Calculated results with some random noise added

| Formula | Symmetry | Case | Functional | Remark | Result |
|---|---|---|---|---|---|
| wurtzite ZnO | P63mc | nearest-neighbour configuration of F at a site normally held by O and a single N atom replacing O | approximate HSE06 | F_O–N_O(+5) has rearranged away from the named sites; F_O–N_O(+5) may not be converged | +5/+1 transition level relative to the CBM (downward) 3.23 eV |
| sapphire (Al2O3) | - | Ge on Al's site next to Zr on Al's site | approximate HSE06 | some electrons of Ge_Al–Zr_Al(-3) may be the host's own; some electrons of Ge_Al–Zr_Al(-4) may be the host's own; Ge_Al–Zr_Al(-4) may not be converged; the host may rearrange around Ge_Al–Zr_Al(-4) | -3/-4 transition level relative to the CBM (downward) 0.11 eV |
| 4H-SiC | - | complex of Mg substituting for Si and a C interstitial | approximate HSE06 | Mg_Si–C_i(+2) can rearrange into a lower defect; Mg_Si–C_i can rearrange into a lower defect | transition level below conduction band (+2/+1) 2.01 eV |
| wurtzite GaN | - | nearest-neighbor pair of calcium in place of one gallium atom and substitutional beryllium on the gallium sublattice | approximate HSE06 | - | transition level below conduction band (-1/-2) 2.25 eV |